Surrogate-model predictions

ZrS3(001) covered by Ir2Si(010) | estimated r2SCAN+rVV10 (remark: this method failed a lab check: work of separation) | work of separation: 0.98 J/m²